Task: estimate the ML-r2SCAN+U and HSE06 result for Na4NiSeO6 (C2).
Answer: static k value 8.5

Task: estimate the ML-r2SCAN result for cubic Cs9PTe3 (Pm-3m, No. 221).
Answer: static k value 10.6

Q: What does ML-r2SCANh give for orthorhombic SrZn2Si12C12 (C222_1, No. 20)?
A: The static k value is 13.7.

Q: What does ML-r2SCAN give for rhombohedral SrPdF6 (R-3, No. 148)?
A: The static k value is 5.57.

Q: What does ML-r2SCAN+U and HSE06 give for orthorhombic Cs2RbVOF5 (Pnnn, No. 48)?
A: The static k value is 7.5.

Task: estimate the ML-r2SCAN result for Na3TaS4 (P-421c).
Answer: static k value 7.7

Task: estimate the ML-r2SCAN+U and HSE06 result for NaMnSi2O6 clinopyroxene.
Answer: static k value 7.6

Task: estimate the ML-r2SCAN result for monoclinic BaYAgO3 (P2_1/m, No. 11).
Answer: static k value 13.5